Calculated results with some random noise added

| formula | space group | case | method | remark | result |
|---|---|---|---|---|---|
| HfZrO4 | Pc | Mg on Hf's site next to W on Hf's site, an ordered alloy | approximate HSE | - | transition level ε(0/1+) measured from the VBM 0.59 eV |
| c-indium(III) oxide | - | Zr on the In site neighboring N on the O site | approximate HSE | - | transition level ε(0/2+) measured from the VBM 1.58 eV |
| A-type lanthana | - | H interstitial defect neighboring Zr on the La site | approximate HSE | - | transition level ε(2-/0) measured from the VBM 5.14 eV |
| 4H-silicon carbide | - | F interstitial defect neighboring O on the C site | approximate HSE | - | transition level ε(0/1+) measured from the VBM 3.37 eV |
| sapphire (aluminum oxide) | - | Zn on the Al site neighboring Zn on the Al site | approximate HSE | - | transition level ε(1+/2+) measured from the VBM 0.64 eV |
| alpha-quartz SiO2 | P3221 | N on O's site next to interstitial H | approximate HSE | - | transition level ε(0/1+) measured from the VBM 0.73 eV |
| gallium(III) nitride (GaN) | - | F interstitial defect neighboring Sc on the Ga site | approximate HSE | Sc_Ga–F_i(+1) can rearrange into a lower defect; Sc_Ga–F_i can rearrange into a lower defect; the host may rearrange around Sc_Ga–F_i(+1) | transition level ε(1-/1+) measured from the VBM 0.36 eV |
| monoclinic zirconium dioxide | - | O vacancy neighboring Nb on the Zr site | approximate HSE | - | transition level ε(1-/0) measured from the VBM 4.55 eV |
| monoclinic hafnia | P2_1/c, monoclinic | Sc on the Hf site neighboring La on the Hf site | approximate HSE | the host may rearrange around La_Hf–Sc_Hf(0) | transition level ε(2-/0) measured from the VBM 1.6 eV |
| beta-gallium(III) oxide | C2/m, monoclinic | C on the O site neighboring C on the O site | approximate HSE | C_O–C_O(+6) may not be converged; C_O–C_O(+4) may not be converged; the host may rearrange around C_O–C_O(+4); the host may rearrange around C_O–C_O(+6) | transition level ε(4+/6+) measured from the VBM 0.64 eV |
| sinoite (disilicon dinitride oxide) | - | O-on-N antisite neighboring B on the Si site | approximate HSE | - | transition level ε(0/1+) measured from the VBM -0.53 eV |
| aluminum nitride (AlN) | - | Ca on the Al site neighboring Be on the Al site | approximate HSE | the host may rearrange around Be_Al–Ca_Al(+1) | transition level ε(0/1+) measured from the VBM 0.77 eV |
| zinc(II) oxide (ZnO) | - | Sn on the Zn site neighboring Li on the Zn site | approximate HSE | at or just beyond a band edge in HSE06 | transition level ε(0/1+) measured from the VBM 2.92 eV |
| molybdenite (molybdenum disulphide) | P6_3/mmc, hexagonal | H interstitial defect neighboring Ta on the Mo site | approximate HSE | - | transition level ε(1-/0) measured from the VBM 1.17 eV |
| gallium(III) arsenide (GaAs) | - | As-on-Ga antisite | approximate HSE | - | transition level ε(0/1+) measured from the VBM 0.26 eV |
| cubic calcium fluoride (CaF2) | Fm-3m, cubic | Na on the Ca site neighboring La on the Ca site | approximate HSE | the host may rearrange around La_Ca–Na_Ca(-2) | transition level ε(2-/1-) measured from the VBM 8.96 eV |